Surrogate-model predictions

ML-HSE06 predicts that a pair made of an I substitutional on O and a Si substitutional on Hf in monoclinic hafnium oxide has a complex binding energy for Fermi energy at the conduction band edge (> 0 is attractive) of 0.96 eV.

ML-estimated HSE06 predicts that a pair made of a Bi substitutional on C and an In substitutional on Si in 4H-silicon carbide (remark: shallow levels aren't counted) has a (+/0) level relative to the valence band maximum of 0.86 eV.

ML-estimated HSE06 gives a pair made of a Cl substitutional on O and an interstitial Cr atom in wurtzite zinc oxide a complex binding energy for Cl(O)• + Cr(i)× ⇌ (Cl(O)–Cr(i))• (> 0 is attractive) of -0.08 eV.

surrogate HSE06 predicts that O on As's site next to interstitial Be in CuAu-I ordered InGaAs2 in P-4m2 (an ordered alloy) has a complex binding energy for O(As)• + Be(i)•• ⇌ (O(As)–Be(i))••• (> 0 is attractive) of -0.51 eV.

surrogate HSE06 gives interstitial C (C(i)) diffusion in zinc-blende cadmium telluride (q = +4) a migration barrier of 1.33 eV.

ML-estimated HSE06 gives a pair made of a C substitutional on O and a Fe substitutional on Ga in β-gallium oxide in C2/m (remark: shallow levels aren't counted) a (5+/4+) level relative to the valence band maximum of 0.83 eV.

ML-estimated r2SCAN predicts that the W–vacancy pair moving on the Al sublattice in zinc-blende aluminum arsenide (q = 0) has a migration barrier of 2.18 eV.

ML-estimated r2SCAN gives interstitial Mn (Mn(i)) diffusion in wurtzite gallium nitride (q = +3) a migration barrier of 1.31 eV.